Estimated by a model fitted to DFT

- HfO2 (space group Pca21), nearest-neighbour pair of a vacancy on the O sublattice and Sn substituting for Hf: ML-estimated HSE06 energy lowering upon pairing, Sn_Hf(-2) + v_O(0) → Sn_Hf–v_O(-2) 1.3 eV